Estimated by a model fitted to DFT

Calculations on a complex of a Mo atom occupying a Ti site and a Nb_Ti substitution in anatase TiO2 with surrogate HSE06 yield a binding energy (positive if they attract) (Mo_Ti(0) + Nb_Ti(+1) → Mo_Ti–Nb_Ti(+1)) of -0.01 eV.
Calculations on Ge on La's site next to P on O's site in rhombohedral LaAlO3 with surrogate HSE06 yield a fixed-charge binding energy (q = +6) of 1.35 eV.